| formula | space group | case | functional | ionization energy [eV] |
|---|---|---|---|---|
| orthorhombic IrAsSe | Pmn2_1, No. 31 | (110) slab | ML-DFT (r2SCAN) | 5.2 |
| rhombohedral Ba6P3N | R-3, No. 148 | (31-42) slab | ML-DFT (r2SCAN) | 2.4 |
| orthorhombic BaSiS3 | Pnma, No. 62 | (100) slab | ML-r2SCAN+rVV10 | 5.8 |
| RbNaMg2Si4O10F2 | C2/m | (203) surface | ML-DFT (PBEsol) | 6.2 |
| monoclinic SrCa2I6 | C2/m, No. 12 | (100) slab | ML-DFT (r2SCAN) | 7.0 |
| rhombohedral MnGa4As4Se | R3m, No. 160 | (01-18) slab | ML-DFT (r2SCAN) | 5.2 |
| trigonal SrZn2As2 | P-3m1, No. 164 | (0001) slab | ML-DFT (r2SCAN) | 4.7 |
| tetragonal LiBa2ReO6 | I4/m, No. 87 | (101) slab | ML-r2SCAN+rVV10 | 4.8 |
| La2Y3Al5O15 | Imm2 | (123) surface | ML-DFT (r2SCAN) | 6.2 |
| rhombohedral LiBeAlO3 | R3m, No. 160 | (0001) slab | ML-DFT (r2SCAN) | 4.8 |
| cubic TiSn6O8 | F-43m, No. 216 | (110) slab | ML-r2SCAN+rVV10 | 5.2 |
| triclinic CaAlGaTe3Se | P1, No. 1 | (110) slab | ML-DFT (r2SCAN) | 5.8 |